Rough figures, taken from calculations and perturbed at random.

With the approximate HSE06 functional, the complex binding energy ((C_O–C_O)^0 formed from C_O^0 + C_O^0, positive if bound) for C on O's site next to C on O's site in alpha-quartz SiO2 (P3221) works out to 4.6 eV.
Evaluating the metastable charge-state transition level (4-/3-) under the CBM for a vacancy on the Ti sublattice in tetragonal SrTiO3 (remark: sensitive to the host's soft mode; the perfect host can distort, which the reference lacks; v_Ti can rearrange into a lower defect) with approximate HSE06 gives about 2.4 eV.
The value we adopt for the approximate r2SCAN (VASP, relaxed, spin orbit: False) shift in the Schottky barrier for electrons of a-Ti0.50(Si,Ge)0.50/Si0.5Ge0.5 contact sample 15 with the In dopant at void site 2 of the film (neighbours: 3 Ge, 4 Si) is about -0.22 eV.
Method: approximate r2SCAN (Ansatz, on a learned potential's structure, mesh ang: 24); property: ΔE_seg per defect; structure: the 2-fold supercell of a Σ3(111) tungsten boundary whose tight-site atom is replaced by S; value: -2.70 eV.
The short answer is that the approximate r2SCAN upper-bound estimate of the (2 0 -1) in-plane migration energy barrier for interstitial Br (Br_i) diffusion in monoclinic aluminum oxide Al2O3 (C2/m, θ-phase, q=+1) is about 2.90 eV.
Method: approximate r2SCAN+rVV10; property: unrelaxed work of adhesion; structure: the PtSe2 monolayer/AuAl2(111) interface; value: about 1.21 J/m2.
Modelling the Al host with Y solute at T = 600 K with approximate r2SCAN, one finds that the free energy of solute segregation to grain boundaries is -1.09 eV.
[approximate r2SCAN] The partition energy in In0.5Al0.5As relative to In0.5Ga0.5As for substitutional Zn on the Al, Ga or In site at the In0.5Al0.5As/In0.5Ga0.5As(001) heterointerface (incorporated dose: 1.44x10^14 at/cm2) is about 0.2 eV.
In the approximate r2SCAN description of the Ti host with Pt solute at T = 750 K, the free energy of solute segregation to grain boundaries is about -0.39 eV.
The approximate HSE06 number for the charge-state transition level (+/2+) referenced to the VBM of a pair made of a Hf atom occupying an Al lattice site and a Hf atom occupying an Al lattice site in sapphire (Al2O3) is about 5.41 eV.
Q: What is the approximate HSE06 (VASP, unrelaxed, k points: 2, spin orbit: False) energy of segregation from the bulk for the Sb-for-Si substitution in layer 2 of a-Ti0.50Si0.50/Si interface sample 7 (site 2, NN: 1 Ti + 4 Si)? A: -0.82 eV.
The value we adopt for the approximate r2SCAN+rVV10 with HSE06 band edges valence band offset ΔEv (positive if lower in GeI2) of a GeI2/BiClTe heterobilayer (remark: this method failed a lab check: barrier for holes) is about 0.76 eV.
Here the free energy of solute segregation to grain boundaries for nitrogen in hexagonal close-packed cobalt at 700 K is given by approximate r2SCAN as 0.06 eV.
We consider a pair made of a Mg atom occupying a Hf lattice site and a N atom occupying an O lattice site in m-HfO2, for which the approximate r2SCAN complex binding energy ((Mg_Hf–N_O)^3- formed from Mg_Hf^2- + N_O^-, positive if bound) is -0.9 eV.
In this work, the conduction band offset ΔEc (positive if lower in LaOBr) for BiOCl on LaOBr at the approximate r2SCAN+rVV10 with HSE06 band edges level is -3.27 eV.
For a pair made of an O atom occupying a N lattice site and a N interstitial in w-AlN, approximate HSE06 gives the complex binding energy (EF at midgap, positive if bound) as 1.4 eV.
This section concerns diamond(001) contacted by Pt3Zn (remark: this method failed its lab check), whose electron injection barrier in approximate r2SCAN with HSE06 band edges is about 5.11 eV.
Evaluating the charge-state transition level (3-/-) under the CBM for F on O's site next to a vacancy of O in cubic Sc2O3 (Ia-3) with approximate HSE06 gives -0.02 eV.
